Estimated by a model fitted to DFT

[estimated HSE06] w-AlN, Mn-Ge pair (MnAl–GeAl): association energy (Ge_Al¹⁺ + Mn_Al¹⁺ → (Ge_Al–Mn_Al)²⁺, energy cost of separating the pair) = -0.46 eV
[ML-predicted HSE06] β-Si3N4 in P63/m, hexagonal, Zr-Y pair (ZrSi–YSi) (remark: shallow levels aren't counted): (0/1+) level relative to the valence band maximum = 0.32 eV
[estimated HSE06] ZB GaAs, Zr-Ag pair (ZrGa–AgGa): association energy (neutral defects, energy cost of separating the pair) = 1.49 eV
[ML-predicted HSE06] alpha-quartz SiO2 in P3221, Cd on Si's site next to interstitial Cu: association energy (neutral defects, energy cost of separating the pair) = 7.28 eV
[ML-estimated HSE06] polar orthorhombic HfO2 in Pca21, orthorhombic, Mn hopping between interstitial positions, net charge +4: migration barrier = 3.01 eV
[estimated r²SCAN] bulk 2H-WS2 in P63/mmc, hexagonal, Cl hopping between interstitial positions, singly negative: migration barrier = 1 eV
[estimated HSE06] baddeleyite (ZrO2), Mn-Be pair (Mn_i–Be_i): association energy (Be_i²⁺ + Mn_i³⁺ → (Be_i–Mn_i)⁵⁺, energy cost of separating the pair) = -0.76 eV
[ML-predicted HSE06] monoclinic ZnGaInO4 in P2/m, monoclinic, K-F pair (KIn–FO), atomically ordered alloy (remark: shallow levels aren't counted): (1−/0) level relative to the valence band maximum = 0.71 eV
[ML-estimated HSE06] zinc-blende Si0.5Ge0.5 in F-43m, cubic, C-C pair (C_i–C_Si), atomically ordered alloy (remark: shallow levels aren't counted): (0/1+) level's depth below the conduction band minimum = 1.05 eV
[ML-HSE06] 2H-WSe2, Se-Ge pair (Se_i–Ge_W): association energy (Ge_W⁰ + Se_i⁰ → (Ge_W–Se_i)⁰, energy cost of separating the pair) = 0.13 eV
[estimated HSE06] alpha-Al2O3 in R-3c, rhombohedral, Fe-F pair (FeAl–FO) (remark: shallow levels aren't counted): (3−/2−) level relative to the valence band maximum = 7.69 eV
[surrogate r²SCAN] tetragonal TiSrO3 in I4/mcm, tetragonal, F hopping between interstitial positions, singly negative: migration barrier = 1.08 eV
[ML-predicted HSE06] zinc-blende InP, F-Zn pair (F_i–Zn_In): association energy (neutral defects, energy cost of separating the pair) = 1.03 eV
[estimated r²SCAN] garnet Al5Y3O12 in Ia-3d, cubic, Sn hopping between interstitial positions, net charge +4: migration barrier = 1.51 eV
[ML-estimated HSE06] molybdenite (MoS2) in P63/mmc, hexagonal, Na-Cl pair (NaMo–ClS): association energy (Cl_S¹⁺ + Na_Mo²⁻ → (Cl_S–Na_Mo)¹⁻, energy cost of separating the pair) = 1.81 eV
[ML-predicted HSE06] 4H-SiC in P63mc, Br on C's site next to interstitial Cr: association energy (Br_C³⁺ + Cr_i²⁺ → (Br_C–Cr_i)⁵⁺, energy cost of separating the pair) = -2.19 eV